Surrogate-model predictions for possibly hypothetical materials (not first-principles results):

* Zr5Al3C (10-10)/K2MgH4 (001) interface, coincidence cell 2: ML-r2SCAN+rVV10 with HSE06 band edges (remark: this method failed a lab check) barrier height ΦBn 1.56 eV